Formula  Symmetry  Case  Functional  Remark  Result
ordered Cd<sub>0.75</sub>Hg<sub>0.25</sub>Te  I-42m  Te-on-Cd antisite, at the chemical potential limit most favorable to the defect  ML-r²SCAN+rVV10 with HSE06 band edges  further charges may be stable  formation energy for E<sub>F</sub> in the middle of the band gap 1.4 eV
Al<sub>2</sub>VO<sub>5</sub>  Pnma  -  ML-r²SCAN+U and PBEsol+U  -  static dielectric constant κ 12
InAs<sub>0.1875</sub>P<sub>0.8125</sub>/Ga<sub>0.25</sub>Al<sub>0.75</sub>As<sub>0.75</sub>P<sub>0.25</sub> interface, strained to GaAs<sub>0.6</sub>P<sub>0.4</sub> (001)  -  -  ML-HSE06+SOC  this method failed a lab check  VBO (InAs<sub>0.1875</sub>P<sub>0.8125</sub> − Ga<sub>0.25</sub>Al<sub>0.75</sub>As<sub>0.75</sub>P<sub>0.25</sub>) 0.4 eV
Cu8SiSe15O40  P1  -  ML-HSE06+D3  -  predicted bandgap energy 3.1 eV
Zr6GaPt4  Immm  -  ML-r²SCAN, quasi-harmonic to first order  -  mean linear thermal expansion coefficient at room temperature from r2SCAN 9 ×10⁻⁶ K⁻¹
WAlO<sub>4</sub>  C2/m  N on the O site  ML-r²SCAN with HSE06 band edges  further charges may be stable  (+1/0) donor level above the valence band 1.0 eV
NiTmZn₄  Pmma, no. 51  -  ML-r²SCAN  -  bulk modulus K 101 GPa
Sn(100)/diamond-structured C(111)  -  -  ML-r²SCAN+rVV10  this method failed a lab check  ideal work of separation 0.5 J/m2
MgAg<sub>2</sub>F<sub>4</sub>  Cmmm  -  ML-r²SCAN  -  static dielectric constant κ 6.4
CrY<sub>2</sub>O<sub>6</sub>  C2/c  (20-1) surface plane, from the bulk band edges  ML-r²SCAN  -  valence band maximum below the vacuum level 7.1 eV
SrTe(100) on top of CuInO<sub>2</sub>(01-12)  -  -  ML-r²SCAN+rVV10 with HSE06 band edges  -  VBO (SrTe − CuInO<sub>2</sub>) 0.6 eV
Mo<sub>8</sub>SnCaBa<sub>4</sub>B<sub>4</sub>O<sub>28</sub>  Fmm2  -  ML-PBE0  -  ΔE<sub>f</sub> -2.4 eV atom⁻¹
Si–B–O–N glass (29.5 at.% Si, 7.4 at.% B, 49.2 at.% O and 13.9 at.% N)  -  -  ML-r²SCAN with HSE06's shift  a learned potential made the glass; this method failed a lab check  predicted Tauc gap energy E<sub>T</sub> 5.7 eV
MoGaO<sub>4</sub>Cl  P-1  -  ML-HSE  -  electronic part of the relative permittivity (ε<sub>el</sub>) 3.3
GeSiTeSe glass (atomic ratio Ge:Si:Te:Se = 32:8:53:7)  -  -  ML-r²SCAN+rVV10  a learned potential made the glass  tensile modulus 23 GPa
BiBMoO<sub>6</sub>  R3  (10-10) surface plane  ML-r²SCAN  -  valence band maximum below the vacuum level 7.7 eV